Neither calculated nor measured, every value below is a machine-learned model's estimate of what the named method would find. Some random noise has been added.

The table lists the estimated r2SCAN+rVV10 relaxed work of adhesion for the interface between W(110) and rock salt-type HfC(001) containing 1.0e15 C atoms per square centimetre (remark: this method has passed no lab check, and failed one on pairs that react) as 3.0 J/m2.
For TaSi2(10-11) (C40 structure) covered first with S at a dose of 4.5e14 cm^-2 and then with Au(111) (remark: not checked against measurements), the work of separation (relaxed separated slabs minus the joined interface, per unit area, with the impurity on its preferred side) at the estimated r2SCAN level of theory is about 0.65 J/m2.
Within estimated r2SCAN, the relaxed work of separation (impurity left on the energetically preferred surface) for a film of Nb(110) on MgF2(101) (rutile structure) with 2.6 atoms of S per square nanometre at the interface (remark: not checked against measurements) comes to 0.15 J/m2.
Evaluating the binding energy (drop in energy from two distant neutral defects to one neutral pair) for an extra Pd atom on the monolayer next to the Cl adatom in monolayer WS2 with estimated HSE06 gives 3.3 eV.
Turning to Hf(0001) on Pd2Si(11-21) (Fe2P structure) with 4.7 F atoms per square nanometre trapped beneath the film (remark: not checked against measurements), the estimated r2SCAN relaxed adhesion energy (work per area to split the interface, minimized over which surface keeps the impurity) amounts to 1.4 J/m2.
Estimated HSE06 binding energy (cost of moving the two defects far apart, all species neutral) for a single Al interstitial immediately neighbouring P at a site normally held by O in tetragonal SrTiO3: about 3.8 eV.
The predicted interfacial segregation energy (energy at the preferred interface site, taking the semiconductor interior as zero) for the S interstitial where LaCu2 meets Ge(110) (remark: an idealized interface), using estimated r2SCAN, is about -3.69 eV.
In the estimated r2SCAN description of the Ru interstitial sitting between the Au film and the Si(001) surface (remark: an idealized interface), the minimum segregation energy (interface minus semiconductor interior, at the most favourable site) is about -0.9 eV.
Here the relaxed work of adhesion for a film of Ir(111) on TiN(110) (rock salt structure) with 5.5 atoms/nm² of N at the interface (remark: this method has passed no lab check, and failed one on pairs that react) is given by estimated r2SCAN+rVV10 as 2.51 J/m².
The entry for Se occupying one Si site sitting between the W (bcc) film and the Si(001) surface (remark: an idealized interface) records the estimated r2SCAN minimum segregation energy (interface minus semiconductor interior, at the most favourable site) as about -2.0 eV.
